Predictions of a model fitted to DFT for materials that may not exist:

SrIr₄As₁₀P₂ in Pmmm / ML-r2SCAN / predicted band gap: 0.2 eV
GeTe3S in P1 / ML-r2SCAN+rVV10 / predicted band gap: 0.4 eV